Estimated by a model fitted to DFT

diamond cubic Si (Fd-3m), nearest-neighbour pair of Na at an interstitial site and an extra Fe atom between lattice sites / surrogate HSE06 / binding energy for E_F pinned at the valence band's top: -0.25 eV
monoclinic ZrO2, Te on O's site next to interstitial N / estimated HSE06 / binding energy at E_F = mid-gap: 0.83 eV
monoclinic HfO2, C on O's site next to interstitial Co / ML-HSE06 / binding energy of the complex formed via C_O(-2) + Co_i(+1) → C_O–Co_i(-1): 1.45 eV
4H-SiC, nearest-neighbour pair of the In_C substitutional defect and substitutional F on the C site / estimated HSE06 (remark: shallow levels aren't counted) / +1/0 ionization level above the VBM: 1.51 eV
rock-salt MgO, complex of In at a Mg site and a V_Mg vacancy / ML-HSE06 (remark: shallow levels aren't counted) / depth of the +1/0 level below the CBM: 6.15 eV
wurtzite AlN (P63mc), complex of Zr on the Al sublattice and Sn at a site normally held by Al at nearest-neighbour separation / ML-estimated HSE06 / binding energy associated with Sn_Al(-1) + Zr_Al(+1) → Sn_Al–Zr_Al(0): 1.19 eV
rutile GeO2, C on interstitial sites carrying total charge +4 / ML-estimated r2SCAN / migration enthalpy: 1.19 eV
α-Al2O3, single Al vacancy with Be occupying one Al site as its nearest neighbour / ML-HSE06 / energy released by the reaction Be_Al(-1) + v_Al(-1) → Be_Al–v_Al(-2): 0.41 eV
bixbyite In2O3, single Ca atom replacing In in the first coordination shell of one Be atom in place of a host In atom / ML-estimated HSE06 / binding energy (Fermi level at the conduction band's bottom): -0.19 eV
rutile TiO2, Ni interstitial in the +3 charge state / ML-estimated r2SCAN / kinetic barrier to long-range diffusion: 0.96 eV
β-Si3N4, one O atom in an interstitial position as a nearest neighbour of the Nb_Si substitutional defect / ML-estimated HSE06 / binding energy of the complex formed via Nb_Si(+1) + O_i(0) → Nb_Si–O_i(+1): 0.75 eV
SiO2, interstitially diffusing Cr in charge state +1, α-quartz / estimated r2SCAN / rate-limiting migration barrier: 0.36 eV
beta-Ga2O3 (C2/m), complex of an As_O substitution and an extra, interstitial Li atom / ML-HSE06 (remark: shallow levels aren't counted) / location of ε(+6/+4) above the valence band edge: 0.73 eV
wurtzite GaN, In-on-Ga substitution adjacent to interstitial Ni / estimated HSE06 (remark: shallow levels aren't counted) / +1/0 thermodynamic level below the CBM: 1.38 eV
zinc-blende GaP, F on P moving with a neighbouring V_P in the +1 charge state / ML-estimated r2SCAN / migration barrier: 2.55 eV
rutile SnO2, Cl at a site normally held by O paired with a vacancy left by a missing Sn atom at nearest-neighbour distance / estimated HSE06 / binding energy of the pair in charge state -3: 3.44 eV
SiGe, +4 state of mobile interstitial Nb, ordered zinc-blende / ML-predicted r2SCAN / energy barrier for diffusion (excluding formation): 1.89 eV
Cu2O (Pn-3m), substitutional W on the Cu site adjacent to substitutional C on the Cu site / ML-HSE06 / binding energy (positive if they attract) (C_Cu(0) + W_Cu(+1) → C_Cu–W_Cu(+1)): 0.43 eV
CaF2 (Fm-3m), interstitial Mo atoms, q = +2, fluorite-type / surrogate r2SCAN / migration barrier: 1.78 eV
zinc-blende GaAs, nearest-neighbor pair of substitutional Y on the Ga sublattice and N on the As site / ML-HSE06 / binding energy evaluated at mid-gap: 0.69 eV
HfZrO4 (Pc), Cd on Hf's site next to F on O's site, an ordered alloy / ML-estimated HSE06 (remark: shallow levels aren't counted) / 0/-1 charge-state transition energy above the VBM: 0.93 eV
Ni (Fm-3m), Ru substituting Ni and migrating via a Ni vacancy, fcc / ML-estimated r2SCAN / migration barrier: 1.42 eV